formula; symmetry; system; method; remark; result
ScCdCsCl6; P-31c; -; ML-r2SCAN+rVV10; -; effective mass of a hole (m*_h) 11 m_e
solid solution of gallium in platinum at a temperature of 750 K; -; -; ML-r2SCAN meta-GGA; -; Gibbs free energy of grain boundary segregation -0.1 eV
Si11CN16; Pm; (100) surface; ML-r2SCAN meta-GGA; -; E_surf 2.0 J m⁻²
ordered PdSn0.5Si0.5; P21/m; -; ML-r2SCAN meta-GGA; -; enthalpy of formation -0.5 eV/atom
amorphous Hf18Se82; -; -; ML-r2SCAN+rVV10; a learned potential made the glass; ρ 5.6 g cm⁻³
TlSb in contact with amorphous Al2O3; -; -; ML-r2SCAN meta-GGA; a learned potential made the glass; unrelaxed interfacial separation energy per unit area 0.3 J m⁻²
P-6m2 MoP(10-11) on I4/mmm Bi2O2Se(101); -; -; ML-r2SCAN+rVV10 with HSE06 band edges; this method failed a lab check; Schottky barrier height for electrons -0.5 eV
P-3m1 Hf2N2S(01-11) on F-43m BeS(111)B; -; -; ML-r2SCAN+rVV10; this method failed a lab check; work of separation 1.4 J m⁻²